Surrogate-model predictions

estimated r2SCAN+rVV10 predicts that In(101) on MgTiO3(10−14) (ilmenite structure) (remark: this method failed a lab check: a work of adhesion's change between two substrates) has a separation work of 0.47 J m⁻². estimated r2SCAN+rVV10 gives SrCl2 (111) (Fm-3m) on top of SnS2 (0001) (P-3m1) an ideal work of separation (W_sep) of 0.17 J m⁻². estimated r2SCAN+rVV10 gives Im-3m W(110) on I222 Ag2BaSnS4(010) (remark: this method failed a lab check: work of separation) an ideal work of separation (W_sep) of 2.36 J m⁻². estimated r2SCAN+rVV10 gives YNi2 (100) (Fd-3m) on top of YSe (100) (Fm-3m) an ideal work of separation (W_sep) of 1.66 J m⁻². estimated r2SCAN+rVV10 predicts that SmRh (110) (Pm-3m) on top of Al2O3 (01-12) (R-3c) (remark: this method failed a lab check: work of separation) has an ideal work of separation (W_sep) of 1.9 J m⁻². estimated r2SCAN+rVV10 gives CdSiAs2 (101) (I-42d) on top of SrF2 (110) (Fm-3m) an ideal work of separation (W_sep) of 0.34 J m⁻². estimated r2SCAN+rVV10 gives Ni3C (10-14) (R-3c) on top of HfSe3 (001) (P2_1/m) (remark: this method failed a lab check: work of separation) an ideal work of separation (W_sep) of 1.85 J m⁻². estimated r2SCAN+rVV10 gives Fd-3m HfW2(110) on F-43m ErNiSb(110) (remark: this method failed a lab check: work of separation) an ideal work of separation (W_sep) of 3.34 J m⁻². estimated r2SCAN+rVV10 gives the YSi (111)–Cu (001) interface (remark: this method has passed no lab check, and failed one on pairs that react) a separation work of 2.38 J m⁻². estimated r2SCAN+rVV10 gives Fm-3m Al(110) on I4mm Pb2ZrTiO6(100) [perovskite (110)] (remark: this method failed a lab check: work of separation) an ideal work of separation (W_sep) of 1.74 J m⁻². estimated r2SCAN+rVV10 predicts that the Li2SiO3 (100)–Ag (001) interface (remark: this method failed a lab check: a work of adhesion's change between two substrates) has a separation work of 0.43 J m⁻². estimated r2SCAN+rVV10 gives the WO2 (111)–Hf (0001) interface (remark: this method has passed no lab check, and failed one on pairs that react) a separation work of 3.45 J m⁻².